Estimated by a model fitted to DFT

formula & symmetry & system & functional & remark & result \\
\hline
α-aluminium oxide & - & (V_Al–Ta_Al) defect complex & surrogate hybrid DFT (HSE06) & - & Eb (Fermi energy at the valence band edge, positive means attraction) -0.77 eV \\
cuprite dicopper oxide & - & antimony hopping between interstitial positions, net charge +5 & ML-hybrid DFT (HSE06) & - & migration barrier 1.62 eV \\
monoclinic hafnium dioxide & - & (Sc_Hf–Be_Hf) defect complex & ML-hybrid DFT (HSE06) & shallow levels aren't counted & (0/+1) thermodynamic transition level above the valence band edge 0.64 eV \\
2H-tungsten diselenide & - & (Se_i–Ta_W) defect complex & ML-estimated hybrid DFT (HSE06) & - & Eb (neutral pair from neutral constituents, positive means attraction) 0.42 eV \\
baddeleyite (zirconium oxide) & - & (Li_i–Al_Zr) defect complex & ML-predicted hybrid DFT (HSE06) & - & Eb ((Al_Zr-Li_i)[0] from Al_Zr[-1] + Li_i[+1], positive means attraction) 1 eV \\
InGaZnO4 & P2/m & As on Zn's site next to Nb on Ga's site, an ordered alloy & ML-predicted hybrid DFT (HSE06) & - & Eb (neutral pair from neutral constituents, positive means attraction) -0.21 eV \\
2H-aluminum nitride & - & (N_i–H_i) defect complex & surrogate hybrid DFT (HSE06) & shallow levels aren't counted & (0/+1) thermodynamic transition level above the valence band edge 1.4 eV \\
HZO (HfZrO4) & Pc & (Co_i–La_Zr) defect complex, chemically ordered alloy & ML-predicted hybrid DFT (HSE06) & - & Eb ((La_Zr-Co_i)[+2] from La_Zr[-1] + Co_i[+3], positive means attraction) 0.75 eV \\
h-boron nitride & P6_3/mmc & (W_B–Se_N) defect complex & ML-hybrid DFT (HSE06) & shallow levels aren't counted & (+3/+4) thermodynamic transition level above the valence band edge 0.02 eV \\
monoclinic gallia & - & (Nb_Ga–C_Ga) defect complex & surrogate hybrid DFT (HSE06) & shallow levels aren't counted & (+1/+2) thermodynamic transition level above the valence band edge 3.19 eV \\
hexagonal gallium(III) nitride & - & (Te_N–O_N) defect complex & ML-estimated hybrid DFT (HSE06) & - & Eb (Fermi energy at mid-gap, positive means attraction) -0.26 eV \\
zincblende aluminum arsenide & F-43m & (O_As–Na_Al) defect complex & surrogate hybrid DFT (HSE06) & - & Eb ((Na_Al-O_As)[-1] from Na_Al[-2] + O_As[+1], positive means attraction) 2.22 eV \\
cubic yttrium(III) oxide & Ia-3 & (W_Y–Ge_Y) defect complex & ML-predicted hybrid DFT (HSE06) & - & Eb ((Ge_Y-W_Y)[-3] from Ge_Y[-2] + W_Y[-1], positive means attraction) 0.88 eV \\
alpha-quartz silicon dioxide & - & (H_i–Ga_Si) defect complex & estimated hybrid DFT (HSE06) & - & Eb (Fermi energy at the conduction band edge, positive means attraction) -0.81 eV \\
α-calcium fluoride & - & (Mn_i–Na_Ca) defect complex & ML-estimated hybrid DFT (HSE06) & - & Eb (neutral pair from neutral constituents, positive means attraction) 5.91 eV \\
wurtzite beryllia & - & copper hopping between interstitial positions, singly negative & ML-DFT (r2SCAN) & - & migration barrier 0.69 eV \\
hafnon (hafnium orthosilicate) & - & (K_i–K_i) defect complex & estimated hybrid DFT (HSE06) & - & Eb ((K_i-K_i)[0] from K_i[-1] + K_i[+1], positive means attraction) 1.19 eV \\
2H-MoS2 & P63/mmc & Mn on Mo's site next to Na on Mo's site & ML-predicted hybrid DFT (HSE06) & shallow levels aren't counted & (-2/-1) thermodynamic transition level above the valence band edge 0.67 eV \\
periclase (magnesia) & - & (V_O–Sr_Mg) defect complex & ML-estimated hybrid DFT (HSE06) & - & Eb (neutral pair from neutral constituents, positive means attraction) 0.45 eV \\
4H-silicon carbide & - & (Cr_i–P_C) defect complex & ML-hybrid DFT (HSE06) & shallow levels aren't counted & (+2/+3) thermodynamic transition level above the valence band edge 0.56 eV \\
zincblende zinc(II) sulfide & - & molybdenum hopping between interstitial positions, singly positive & estimated hybrid DFT (HSE06) & - & migration barrier 1.01 eV \\
zincblende SiGe & - & (S_Ge–P_Ge) defect complex, chemically ordered alloy & surrogate hybrid DFT (HSE06) & shallow levels aren't counted & (+2/+3) thermodynamic transition level above the valence band edge 0.19 eV \\
tetragonal strontium titanium oxide & I4/mcm & (Cu_i–Co_i) defect complex & ML-hybrid DFT (HSE06) & shallow levels aren't counted & (+3/+4) thermodynamic transition level above the valence band edge 1.47 eV \\
hexagonal lanthanum(III) oxide & P-3m1 & (V_O–Ga_La) defect complex & estimated hybrid DFT (HSE06) & shallow levels aren't counted & (-2/-1) thermodynamic transition level above the valence band edge 4.47 eV \\
zincblende gallium antimonide & - & vacancy-mediated boron diffusion on the gallium sublattice, net charge 0 & ML-predicted DFT (r2SCAN) & - & migration barrier 2.06 eV \\
cubic scandium(III) oxide & Ia-3 & (Te_O–P_Sc) defect complex & surrogate hybrid DFT (HSE06) & - & Eb ((P_Sc-Te_O)[+4] from P_Sc[+2] + Te_O[+2], positive means attraction) 0.59 eV \\
zincblende cadmium telluride & - & manganese hopping between interstitial positions, triply positive & ML-DFT (r2SCAN) & - & migration barrier 0.88 eV \\
diamond-cubic germanium & - & (C_i–S_Ge) defect complex & estimated hybrid DFT (HSE06) & - & Eb (Fermi energy at the valence band edge, positive means attraction) 1.24 eV \\
zincblende gallium(III) phosphide & - & nitrogen hopping between interstitial positions, singly negative & estimated hybrid DFT (HSE06) & - & migration barrier 1.61 eV \\
silicon-I & - & (Li_i–Bi_Si) defect complex & surrogate hybrid DFT (HSE06) & - & Eb (neutral pair from neutral constituents, positive means attraction) 0.18 eV \\
cubic indium sesquioxide & - & (V_In–Be_In) defect complex & ML-predicted hybrid DFT (HSE06) & - & Eb ((Be_In-V_In)[+2] from Be_In[+1] + V_In[+1], positive means attraction) 1.21 eV \\
beta-silicon nitride & - & (N_i–Ge_Si) defect complex & ML-hybrid DFT (HSE06) & - & Eb ((Ge_Si-N_i)[+1] from Ge_Si[0] + N_i[+1], positive means attraction) 0.02 eV \\